Estimates, from a fitted model

# ML-estimated volume modulus [GPa]; ML-estimated Debye temperature [kelvins]; ML-estimated formation enthalpy [eV/atom]; ML-estimated thermal conductivity [W/(m K)]
Zr₂Ir₀.₉₂Rh₀.₀₈ | 131, 201, -0.71, 9.1
Hg₀.₇₉Sr₀.₂₁Te | 36.7, 136, -0.51, 0.424
SmSi₃N₅ | 168, 662, -1.4, 7.0
praseodymium orthotantalate | 156, 404, -3.5, 2.54
Ni₆P (C2/m) | 207, 420, -0.26, 25.9
Cr(ClO3)3 | 13.3, 214, -0.31, 1.83
Sr₆Cd₂GeMo₄O₁₈ | 139, 416, -2.5, 2.21
La₂MnMoO₆ | 138, 404, -2.9, 2.62
LiMgS₂ (C2/m) | 47.3, 415, -1.4, 2.81
LuInNi2 | 115, 280, -0.46, 35.6
Na₁₀DySi₂SbAs₆ | 31.9, 252, -0.60, 0.97
Li₀.₄Co₀.₆N | 117, 476, -0.19, 24.7
BaCe₂Eu₀.₁₂Gd₁.₈₈O₇ | 115, 357, -3.7, 1.74
YHf₆N₉ | 221, 476, -1.9, 4.23
OIn | 93, 274, -1.6, 21.2
SrYbHf4As7 (P63mc) | 89, 254, -1.2, 2.12
NaV(TiN3)2 | 107, 535, -1.0, 5.8
Fe₄Ir₂O₉ | 214, 451, -1.4, 8.8
YFe₀.₈Ca₃.₂P₁₂ | 61, 427, -0.8, 2.45
FeSbSe (P2₁/c) | 101, 407, -0.28, 6.0
Zr₃Zn₅O₁₁ | 165, 487, -2.7, 3.53
SiPdF₆ | 30.5, 368, -2.7, 4.04
HoCo₄P₁₂ | 156, 603, -0.58, 8.0
Sb₂NiMnO₆ | 135, 431, -1.6, 4.15